Learned estimates of DFT results for known or invented materials

Task: estimate the ML-r2SCAN+rVV10 result for the CrB (010)/VB₂ (101̄1) interface (remark: this method failed a lab check).
Answer: work of separation (WoS) 4.9 J m-2

Q: What does ML-r2SCAN with HSE06's shift give for amorphous B85Mg15 oxide (remark: a learned potential made the glass; this method failed a lab check)?
A: The predicted Tauc band gap is 7.5 eV.

Task: estimate the ML-DFT (r2SCAN) result for Zr6SnSb (space group Amm2).
Answer: predicted band gap 0.0 eV

Q: What does ML-r2SCAN+rVV10 give for Zn₂HgAlTeS₃(112̄) (space group Cm)?
A: The surface energy per unit area is 0.5 J m-2.

Q: What does ML-r2SCAN+rVV10 give for the NbIr₃ (100)/BiTaO₄ (010) interface (remark: this method failed a lab check)?
A: The work of separation (WoS) is 1.8 J m-2.

Q: What does ML-r2SCAN and r2SCAN+rVV10 give for H₁₇C₂₅SN₅ (space group R3)?
A: The high-frequency relative permittivity is 3.2.

Task: estimate the ML-r2SCAN+U result for Fe₃V₄(PO₄)₆(001) (space group P1̄) (from the bulk band edges).
Answer: ionisation energy 5.4 eV

Task: estimate the ML model of a dielectric-dependent hybrid+SOC result for the BaTi₀.₅Sn₀.₅O₃/KTaO₃ heterojunction on a (001) LaScO₃ substrate (remark: this method failed a lab check).
Answer: conduction band offset of KTaO₃ with respect to BaSn₀.₅Ti₀.₅O₃ -1.0 eV

Q: What does ML-r2SCAN+rVV10 give for amorphous Ag12Se88 (remark: a learned potential made the glass)?
A: The density ρ is 4.9 g/cm3.

Task: estimate the ML-DFT (r2SCAN) result for Mg₃CuAu₄(101) (space group P4/mmm).
Answer: E_vac − E_F 4.2 eV

Q: What does ML-DFT (r2SCAN) give for Pd₅PbP (space group Pmmm)?
A: The bulk resistivity at room temperature is 26 μΩ·cm.

Q: What does ML-DFT (r2SCAN) give for TaGa₁₄Ag₈Mo₇O₄₅ (space group P1̄)?
A: The E_form is -1.8 eV atom⁻¹.

Q: What does ML-DFT (r2SCAN) give for ZrTl2Cu2Te3S (space group P-1)?
A: The effective mass (holes) is 0.5 m0.

Task: estimate the ML-DFT (r2SCAN) result for the (01-18) surface of HfTi2Nb4Ta (space group R-3m).
Answer: E_vac − E_F 4.5 eV

Task: estimate the ML-DFT (r2SCAN) result for Au₃InBi (space group P2₁/m).
Answer: elastic shear modulus 15 GPa

Q: What does ML-DFT (r2SCAN) give for Si₂Mg₃Sn₃ (space group P4/mbm)?
A: The predicted band gap is 0.0 eV.